Within ML-G0W0 with spin-orbit coupling, Fr6Te2S in P-62m, No. 189 is found to have an estimated band gap of 2.53 eV.

Within ML-G0W0 with spin-orbit coupling, Cs2Ta2Br7ClO2 in P-1, No. 2 is found to have an estimated band gap of 4.41 eV.

Within ML-HSE06, KCo2Cr3S8 in P-3, No. 147 is found to have an estimated band gap of 1.44 eV.

Within ML-HSE06, YAgBr4 in P-3, No. 147 is found to have an estimated band gap of 4.22 eV.

Within ML-HSE06, arsenic pentafluoride in Pbcm, No. 57 is found to have an estimated band gap of 7.46 eV.

Ba9LiTa3Ag2O18 in R-3c, No. 167 was studied in ML-DD-r²SCANH with spin-orbit coupling, where its estimated band gap equals 5.00 eV.

Within ML-GW (G₀W₀@r²SCAN), ZnPdTeS6 in P-1, No. 2 is found to have an estimated band gap of 1.25 eV.

Y5SbSe5 in C2/m, No. 12 was studied in ML-HSE06, where its estimated band gap equals 0.00 eV.